Surrogate-model predictions

compound  method  remark  work of separation [J/m²]
I4/mcm Mo2B(001) on P63/mmc MoS2(0001)  ML-estimated r2SCAN+rVV10  this method failed a lab check: work of separation  1.88
P6222 CrSi2(10-10) on Fm-3m CsH(110)  ML-estimated r2SCAN+rVV10  -  1.48
Zr(101̄1)/InTe(110) interface  ML-estimated r2SCAN+rVV10  -  2.41
I4/mcm W5Si3(101) on I-42d CuGaTe2(110)  ML-estimated r2SCAN+rVV10  this method failed a lab check: work of separation  1.89
SrMg₂Bi₂(101̄1)/BaSiN₂(010) interface  ML-estimated r2SCAN+rVV10  -  0.63
Rh(100)/Bi(0001) interface  ML-estimated r2SCAN+rVV10  -  2.49
CuGaO₂(011̄2)/CsBr(100) interface  ML-estimated r2SCAN+rVV10  -  0.47
Bi₂Ru₂O₇(111)/RbTbS₂(0001) interface  ML-estimated r2SCAN+rVV10  this method failed a lab check: work of separation  0.32
RuO₂(101)/TiH₂(101) interface  ML-estimated r2SCAN+rVV10  -  4.28
NdSb(100)/CaO₂(001) interface  ML-estimated r2SCAN+rVV10  this method failed a lab check: work of separation  3.9
Li(110) on MoSi-ended Mo3Si(001) (A15 structure)  ML-estimated r2SCAN+rVV10  this method has passed no lab check, and failed one on pairs that react  2.12
MgAg(110)/ZnSe(110) interface  ML-estimated r2SCAN+rVV10  this method failed a lab check: work of separation  0.94